Estimates from a network trained on simulations for real and hypothetical materials (not simulated directly)

compound  space group  theory  result
UI2F  R3m, #160  ML-r²SCAN and r²SCAN+rVV10  electronic permittivity 4.8
Ba3Sc2MoO9  C2/m, #12  ML-HSE06 hybrid DFT  electronic permittivity 4.6
MgAs2O6  P-31m  ML-HSE06 hybrid DFT  electronic permittivity 3.3
CaZnTeS  R3m, #160  ML-HSE06 hybrid DFT  electronic permittivity 5.1
Mg5MnSe6  C2/m, #12  ML-r²SCAN and r²SCAN+rVV10  electronic permittivity 6.3
MgCdS2  Pbcn, #60  ML-HSE06 hybrid DFT  electronic permittivity 4.5
LiCaAs  Pnma  ML-r2SCAN meta-GGA  electronic permittivity by r2SCAN 7.7
CaAlSbTe  P63mc, #186  ML-HSE06 hybrid DFT  electronic permittivity 8
orthorhombic Li4SnS4  -  ML-r2SCAN meta-GGA  electronic permittivity 4.2
Bi2(SO3)3  P21/c, #14  ML-r2SCAN meta-GGA  electronic permittivity 4.0
CsCaP  P4mm, #99  ML-r²SCAN and PBEsol+U  electronic permittivity 5.6
La15YSi24O72  P1, #1  ML-HSE06 hybrid DFT  electronic permittivity 2.9
BeCeO3  Pnnm, #58  ML-r2SCAN meta-GGA  electronic permittivity 5.6
Er3CrS6  Pnnm  ML-r²SCAN and PBEsol+U  electronic permittivity 10
MgCdSe2  Cm  ML-HSE06 hybrid DFT  electronic permittivity 5.0
Li6CuB4O10  P1, #1  ML-r2SCAN meta-GGA  electronic permittivity 2.7
CaNb6O16  Amm2, #38  ML-r²SCANh  electronic permittivity 5.3
MgIn2F8  C2/m, #12  ML-r2SCAN meta-GGA  electronic permittivity 2.3
SrCd2Rh3F15  Fm-3m, #225  ML-HSE06 hybrid DFT  electronic permittivity 2.5
SnTiO4  I41/a  ML-HSE06 hybrid DFT  electronic permittivity 4.9
Ca2Ti3O8  C2/m, #12  ML-r²SCANh  electronic permittivity 4.2
Ba2SrMg3Ni3F18  P-31c, #163  ML-HSE06 hybrid DFT  electronic permittivity 2.2
LaCaSbO  P2/c, #13  ML-HSE06 hybrid DFT  electronic permittivity 8
RaCa2Y6S12  P-6, #174  ML-PBE0  electronic permittivity 5.5